Surrogate-model predictions

| crystal | theory | remark | result |
|---|---|---|---|
| tetragonal AlInP2(001) [zincblende (100)] deposited on cubic SrO(100) | surrogate r2SCAN+rVV10 | - | work of separation per unit area 0.8 J/m2 |
| Im-3m Mo(110) on I-4 Ni3P(100) | surrogate r2SCAN+rVV10 | - | work of separation per unit area 4.3 J/m2 |
| orthorhombic FeP2(001) deposited on SnSe(111) (Cmcm) | surrogate r2SCAN+rVV10 | - | work of separation per unit area 1.3 J/m2 |
| cubic YB6(110) deposited on cubic NbO(100) | surrogate r2SCAN+rVV10 | - | work of separation per unit area 3.6 J/m2 |
| Fm-3m TaN(100) on I4/mmm SrGa4(112) | surrogate r2SCAN+rVV10 | - | work of separation per unit area 1.6 J/m2 |
| cubic LuNiSb(110) deposited on cubic AlP(110) | surrogate r2SCAN+rVV10 | - | work of separation per unit area 1.5 J/m2 |
| fluorite-type PtIn2(110) deposited on hexagonal Zr5Si3(10-10) | surrogate r2SCAN+rVV10 | - | work of separation per unit area 2.9 J/m2 |
| Pu2C3-type Y2C3(110) deposited on cubic InAs(110) | surrogate r2SCAN+rVV10 | this method failed a lab check: work of separation | work of separation per unit area 1.6 J/m2 |
| I41/amd Sn(110) on P4/mbm V3B2(110) | surrogate r2SCAN+rVV10 | - | work of separation per unit area 3.4 J/m2 |
| Pt(001) on C(111) (diamond structure) | surrogate r2SCAN+rVV10 | this method failed its lab check | interface separation energy 2.3 J/m2 |
| hexagonal ZrB2(0001) deposited on cubic YMg(110) | surrogate r2SCAN+rVV10 | - | work of separation per unit area 4.4 J/m2 |
| orthorhombic PtSi(100) deposited on CsCl-type LiTl(100) | surrogate r2SCAN+rVV10 | - | work of separation per unit area 2.3 J/m2 |
| trigonal MgBr2(0001) deposited on rhombohedral RbHoSe2(10-14) | surrogate r2SCAN+rVV10 | - | work of separation per unit area 0.2 J/m2 |
| cubic Fe(110) deposited on orthorhombic Cu3Ge(100) | surrogate r2SCAN+rVV10 | - | work of separation per unit area 3.8 J/m2 |
| cubic ScPt(110) deposited on L10 MnPt(101) | surrogate r2SCAN+rVV10 | - | work of separation per unit area 3 J/m2 |
| hexagonal Re(10-11) deposited on orthorhombic NiGe(001) | surrogate r2SCAN+rVV10 | - | work of separation per unit area 3.8 J/m2 |